At the ML-r2SCAN+rVV10 level, a (010) slab of S4 Sc1 Y3 [Cmmm, orthorhombic] shows a specific surface energy of 0.9 J/m².

According to ML-r2SCAN meta-GGA, amorphous As92Ta8 oxynitride with 35% N (remark: a learned potential made the glass) has an energy of formation of -1.3 eV atom⁻¹.

At the ML-r2SCAN meta-GGA level, Ag4 Ir3 La2 Zn1 [P-4m2, tetragonal] shows an intraband plasma frequency of 3.3 eV.

According to ML-r2SCAN+rVV10, SiO2(111) (α-cristobalite structure) covered by Al3Sc(111) (remark: this method failed a lab check) has a work of separation of 0.8 J/m².